compound, theory, remark, n-type SBH [eV]
HfZn2/H-terminated diamond(100) Schottky contact, ML-r²SCAN with HSE06 band edges, this method failed a lab check, 4.91
Ta3B4/6H-SiC(000-1) Schottky contact, ML-r²SCAN with HSE06 band edges, this method failed a lab check, 0.68
lanthanum monosilicide/4H-SiC(000-1) Schottky contact, ML-r²SCAN with HSE06 band edges, this method failed a lab check, 2.07
ScGa on AlGaN2(10-10), ML-r²SCAN with HSE06 band edges, this method failed a lab check, 1.66
YGa on Ge(001), ML-r²SCAN with HSE06 band edges, this method failed a lab check, 0.35
trimolybdenum phosphide/O-terminated diamond(111) Schottky contact, ML-r²SCAN with HSE06 band edges, this method failed a lab check, 3.53
WB2 on InAlAs2(001), ML-r²SCAN with HSE06 band edges, this method failed a lab check, 0.47
CaMg2 on GaAs(001), ML-r²SCAN with HSE06 band edges, this method failed a lab check, 0.23
YIn on Ge(110), ML-r²SCAN with HSE06 band edges, this method failed a lab check, 0.52
TiH2 on SiGe(001), ML-r²SCAN with HSE06 band edges, this method failed a lab check, 0.55
Hf5Ga3/zinc oxide (0001) Schottky contact, ML-r²SCAN with HSE06 band edges, this method failed a lab check, -0.67
zirconium monoarsenide/4H-SiC(000-1) Schottky contact, ML-r²SCAN with HSE06 band edges, this method failed a lab check, 1.34
PtSb on Si(110), ML-r²SCAN with HSE06 band edges, this method failed a lab check, 0.72
tantalum/zinc oxide (0001) Schottky contact, ML-r²SCAN with HSE06 band edges, this method failed a lab check, -0.52
ScRu/β-Ga2O3(-201) Schottky contact, ML-r²SCAN with HSE06 band edges, this method failed a lab check, -0.32
LaGa2/aluminum nitride (000-1) Schottky contact, ML-r²SCAN with HSE06 band edges, this method failed a lab check, 2.86